Estimates, from a fitted model

Columns: ML-estimated indentation hardness [gigapascals]; ML-estimated highest phonon frequency [cm^-1]; ML-estimated incompressibility [gigapascals]
orthorhombic TbSn0.62Ge1.38 [Cmcm], 2.9, 220, 71
TeSPb, 0.79, 290, 39.7
MnGe2O6, 14, 780, 216
SnSe3Br4, 0.61, 260, 12.8
Zr0.3V0.7B2, 27, 910, 241
Ca0.931Mg2.061Al0.0072Au0.0008, 2.0, 270, 31.7
NdVB4 [Pbam], 21, 870, 199
Ga2Nb5Te3, 4.4, 280, 79